A fitted model's guesses for real and hypothetical materials (not calculations):

| formula | space group | system | theory | dissolution energy from the elemental solute [eV] |
|---|---|---|---|---|
| Ag | Fm-3m | dilute Cr solute | ML-r²SCAN | 0.70 |